Q: What does ML-r2SCAN give for In1 Mn1 Ni2 Se4 (I-42m)?
A: The modulus of rigidity (G) is 17 GPa.

Q: What does ML-r2SCAN give for amorphous Al<sub>2</sub>O<sub>3</sub> covered by Mo<sub>3</sub>Ag (remark: a learned potential made the glass; this method failed a lab check)?
A: The effective workfunction Φ<sub>eff</sub> is 4.0 eV.

Task: estimate the ML-r2SCAN with HSE06 band edges result for TaSi<sub>2</sub> deposited on H-terminated diamond(110) (remark: this method failed a lab check).
Answer: n-type Schottky barrier 4.9 eV

Task: estimate the ML-r2SCAN with HSE06's shift result for amorphous P<sub>11</sub>Se<sub>75</sub>Te<sub>14</sub> (remark: a learned potential made the glass; this method failed a lab check).
Answer: estimated Tauc-plot optical bandgap 1.1 eV

Q: What does ML-r2SCAN give for Br dissolved in Co (hcp) at 750 K?
A: The segregation free energy at grain boundaries (ΔF<sub>seg</sub>) is -1.1 eV.

Task: estimate the ML-r2SCAN result for Hf1 Mn3 Pt12 (P4/mmm).
Answer: intraband plasma frequency 4.4 eV

Task: estimate the ML-r2SCAN+U result for Fe4 Mn1 Se10 Sr5 (Fmmm).
Answer: electron band mass 3 m0

Task: estimate the ML-r2SCAN and r2SCAN+rVV10 result for Au2 Na2 Te3 (C2/c).
Answer: ε<sub>s</sub> 18

Task: estimate the ML-HSE06 result for a B substitutional on P in Cu3 Li1 O8 P4 Y8 (P-3m1) (remark: further charges may be stable).
Answer: trap level E<sub>t</sub> − E<sub>v</sub> (0/-1) 0.2 eV

Task: estimate the ML-r2SCAN+rVV10 result for the S-terminated 211 MAX-structured Ti<sub>2</sub>SC(0001)/Rh(001) interface (remark: this method failed a lab check).
Answer: interfacial work of separation 2.9 J m-2

Task: estimate the ML model of a dielectric-dependent hybrid+SOC result for the SrTiO<sub>3</sub>–AgSbO<sub>3</sub> heterointerface, (001) orientation, at the in-plane lattice constant of PbTiO<sub>3</sub> (remark: this method failed a lab check).
Answer: valence band offset of SrTiO<sub>3</sub> with respect to AgSbO<sub>3</sub> -0.3 eV

Q: What does ML-r2SCAN+rVV10 with HSE06 band edges give for orthorhombic TlF(100) with a cubic BN(100) overlayer?
A: The valence band offset of BN with respect to TlF is 0.4 eV.

Task: estimate the ML-r2SCAN+rVV10 with HSE06 band edges result for the rutile-structured ZnF<sub>2</sub>(100)/Co(0001) interface.
Answer: n-type Schottky barrier 1.9 eV

Task: estimate the ML-r2SCAN result for the (01-12) surface of CrSc (R-3m).
Answer: work function Φ 3.3 eV

Q: What does ML-r2SCAN give for H solute in Cu at 500 K?
A: The segregation free energy at grain boundaries (ΔF<sub>seg</sub>) is -0.2 eV.

Q: What does ML-r2SCAN give for C1 Zn1 Zr6 (P-31c) (remark: without LO-TO splitting)?
A: The ω<sub>max</sub>(Γ) is 453 cm⁻¹.